ML-DFT-HSE06 predicts that RbLi3(O2)2 (Pm) has a predicted band gap E_g of 4.3 eV.
ML-DFT-HSE06 gives SeO3 (selenium trioxide) (Amm2) a predicted band gap E_g of 4.2 eV.
ML-GW (G₀W₀@r2SCAN) predicts that Zn4OF6 (P42/nmc) has a predicted band gap E_g of 6.3 eV.
ML-DFT-HSE06 predicts that Ca(BrO3)2·H2O (P21/c) has a predicted band gap E_g of 6.2 eV.
ML-G0W0 with spin-orbit coupling gives rubidium cobalt oxide (Rb3CoO2) (Pnma) a predicted band gap E_g of 2.8 eV.
ML-HSEsol gives calcium scandium telluride (CaSc2Te4) (R-3m) a predicted band gap E_g of 1.3 eV.
ML-DFT-HSE06 gives potassium calcium vanadium sulfide (K3CaV3S8) (R-3m) a predicted band gap E_g of 1.1 eV.
ML-DFT-HSE06 predicts that Zr9Tl16Ge3O48 (P3m1) has a predicted band gap E_g of 2.1 eV.